Within ML-r2SCAN+rVV10, Rb6In2NHS5 in No. 1 is found to have an estimated electronic band gap of 2.40 eV.